{"formula": "O3 Pd1 Ru1", "sg": "Pnma, no. 62", "xc": "ML-r²SCAN", "elastic constant (C66) [GPa]": 75.0}
{"formula": "Li3 O6 Se2 Tl1", "sg": "P-3, no. 147", "xc": "ML-r2SCAN shifted to the HSE06 gap", "refractive index at 589 nm (along c)": 1.85}